| Compound | Functional | Conduction offset (film less substrate) [eV] |
|---|---|---|
| cuprite Cu2O(110)/cubic Rb2SnCl6(110) junction | ML-r²SCAN+rVV10 with HSE06 band edges | 0.91 |
| cubic CsPbBr3(100)/tetragonal Pb2ZrTiO6(110) [perovskite (100)] junction | ML-r²SCAN+rVV10 with HSE06 band edges | -0.57 |
| PbFCl-type CaHBr(001)/cubic AlP(110) junction | ML-r²SCAN+rVV10 with HSE06 band edges | 1.49 |
| B1 KI(110)/P-AuBr(001) junction, fit 2 | ML-r²SCAN+rVV10 with HSE06 band edges | 1.92 |